Output of a DFT surrogate for real and hypothetical materials

Formula & Symmetry & Case & Theory & Remark & Result \\
\hline
P63/mcm Y5Ge3(0001) on I4/mmm Dy2O2Te(103) & - & - & ML-r2SCAN+rVV10 & this method failed a lab check & interfacial work of separation 1.47 J/m^2 \\
CCo$_{2}$La$_{6}$ & C2/m & (100) face & ML-r2SCAN+rVV10 & - & specific surface energy 0.66 J/m^2 \\
BeHgSe$_{2}$ & Pna2$_{1}$ & aluminum substitutional on beryllium & ML-HSE06 & further charges may be stable & E(+1/0) - E$_{VBM}$ 1.94 eV \\
Au$_{2}$Ga$_{2}$MgZn$_{2}$ & C2/m & (22$\bar{1}$) face & ML-r²SCAN & - & specific surface energy 0.74 J/m^2 \\
amorphous Mg58Al42 oxide & - & - & ML-r2SCAN+rVV10 & a learned potential made the glass & mass density 3.01 g/cm^3 \\
Al$_{2}$Ba$_{2}$O$_{5}$ & P4$_{3}$22 & - & ML-r²SCAN & - & effective hole mass 3.4 mₑ \\
AlP–Al$_{0.375}$Ga$_{0.625}$As$_{0.75}$P$_{0.25}$ heterointerface, (110) orientation, at the in-plane lattice constant of AlAs & - & - & ML-HSE06 + SOC & this method failed a lab check & conduction band step from AlP to Al$_{0.375}$Ga$_{0.625}$As$_{0.75}$P$_{0.25}$ 0.54 eV \\
AgSbO$_{3}$ (silver metaantimonate) & R$\bar{3}$ & (11$\bar{2}$0) face, from the bulk band edges & ML-HSE06 & - & IP 7.66 eV \\